Surrogate-model predictions (not calculations).

## LuCoGa2 (#63)
ML-r²SCAN results
lowest principal unscreened plasma frequency: 3.56 eV

## CrIr2Cu6 (#136)
ML-r²SCAN results
lowest principal unscreened plasma frequency: 3.21 eV

## La2Sn4CuSb3 (#115)
ML-r²SCAN results
lowest principal unscreened plasma frequency: 1.82 eV

## TaTi5AlZn7Ga2 (C2/m)
ML-r²SCAN results
lowest principal unscreened plasma frequency: 2.24 eV

## Dy2Ni2Pb (#65)
ML-r²SCAN results
lowest principal unscreened plasma frequency: 3.31 eV

## MgCu5Zn4 (#123)
ML-r²SCAN results
lowest principal unscreened plasma frequency: 8.29 eV

## CaGeSi (R-3m)
ML-r²SCAN results
lowest principal unscreened plasma frequency: 1.96 eV

## Rh4Sb3As (#187)
ML-r²SCAN results
lowest principal unscreened plasma frequency: 4.11 eV